Approximate values from a learned model.

cubic IrRe₂Ru in Pm-3 by ML-r2SCAN+rVV10, from the Fermi surface -> mean plasma frequency 5.92 eV
Ca7TaTi5Sn6Rh2 in R3m by ML-r2SCAN, quasi-harmonic to first order -> average linear CTE at 300 K (r2SCAN) 11.1 ppm/K
tetragonal AuHf₂NV(110) in P4/mmm by ML-RPBE -> N adsorption energy (RPBE) -2.05 eV
Fr3MnAgAs2Au in P-6 by ML-r2SCAN+rVV10 -> predicted Eg 0.43 eV
hexagonal AsIn₈ in P-62m by ML-DFT (r2SCAN) -> intrinsic resistivity at 300 K 34.0 uOhm cm
amorphous molybdenum-nitrogen-sulfur (8 at.% Mo, 9 at.% N and 83 at.% S, 2.343 g/cm3) by ML-r2SCAN+rVV10 (remark: a learned potential made the glass) -> Young modulus 27.2 GPa
MnFeIr6 in P4/mmm, neutral Mn vacancy, Mn-rich by ML-DFT (r2SCAN) -> energy of formation 2.85 eV
rhombohedral B₆Mo₂Sc in R-3m by ML-DFT-PBEsol -> bulk modulus K 280 GPa
amorphous Al62Si38 oxynitride with 20% N by ML-DFT (r2SCAN) (remark: a learned potential made the glass) -> static relative permittivity 7.6
hexagonal CdS in P6₃mc, substitutional Y on the Cd site by ML-hybrid DFT (HSE06) (remark: further charges may be stable) -> (0/+) CTL above the VBM 2.16 eV
cubic NiO₈Rh₂Si₂ in Im-3m by ML-r2SCAN+U -> formation enthalpy -1.90 eV atom⁻¹
fcc Pt, dilute limit of Ge doping by ML-DFT (r2SCAN) -> heat of solution with respect to the pure elemental solute -0.72 eV
monoclinic N₆Nb₃ScSr₂ in C2/m by ML-hybrid DFT (HSE06) -> predicted Eg 0.00 eV
tetragonal Ba₂SeTe in P-4m2, Se antisite on the Ba site by ML-hybrid DFT (HSE06) (remark: further charges may be stable) -> (0/+) CTL above the VBM 0.50 eV
SrSF in Cmce, (201) surface by ML-DFT (r2SCAN) -> ionization potential 4.09 eV
amorphous Mg-doped ZrO₂ (22 cation % Mg) by ML-r2SCAN with HSE06's shift (remark: a learned potential made the glass; this method failed a lab check) -> predicted Tauc bandgap Eg 5.20 eV